Wherever a method is named below, the value is a machine-learned estimate of what it would give, not a calculation or measurement. Some random noise has been added.

The segregation energy (best interface site versus semiconductor bulk, negative values favour pile-up) obtained with surrogate r2SCAN for an interstitial vanadium atom located at the Si(001)/amorphous TiO2 boundary (remark: an idealized interface; a learned potential made the glass) is about 0.2 eV.
The surrogate r2SCAN result for the interface segregation energy (referenced to the dopant inside the semiconductor, negative if the best interface site attracts it) of a single Pt interstitial placed at the Lu-on-SiGe(110) interface (remark: an idealized interface) is -2.9 eV.
For a substitutional Mg atom at the buried interface of Zr5Pb3-covered Si(001) (remark: an idealized interface), the segregation energy (final minus initial energy as the dopant leaves the semiconductor interior for the best interface site) expected from surrogate r2SCAN is -2.5 eV.
Surrogate r2SCAN interface segregation energy (referenced to the dopant inside the semiconductor, negative if the best interface site attracts it) for an extra N atom between lattice sites at the interface between VN (rock salt) and Si(001) (remark: an idealized interface): about -2.4 eV.
We report the surrogate r2SCAN segregation energy per atom (most stable interface position minus a position inside the semiconductor) for Al at a site normally held by Si where Sc3Si5 meets Si(001) (remark: an idealized interface) as -1.2 eV.
The surrogate r2SCAN number for the interfacial segregation energy of one In atom in place of a host Si atom in the interfacial region of Sn (white tin)/Si(111) (remark: an idealized interface) is -1.1 eV.
Based on surrogate r2SCAN, the segregation energy (energy change on moving the dopant from inside the semiconductor to its most stable interface site) for an extra Ni atom between lattice sites at the interface of amorphous SiO2 on SiGe3(001) (remark: an idealized interface; a learned potential made the glass) is estimated at -0.06 eV.
Q: What is the surrogate r2SCAN dopant segregation energy (best interface site relative to the semiconductor interior, negative if the interface is preferred) for the Bi-on-Si substitution at the buried interface of Sb (arsenic type)-covered Si(111) (remark: an idealized interface)? A: -1.32 eV.
